| Crystal | Symmetry | System | Theory | Result |
|---|---|---|---|---|
| monoclinic CdCu₂SiS₄ | Pc | T = 300 K | ML-r²SCAN | κ_L (isotopically pure) 3.01 W/(m K) |
| tetragonal ordered Mg₂.₅Zn₀.₅Ge₂ | P4/mmm | - | ML-r²SCAN | predicted band gap 0.00 eV |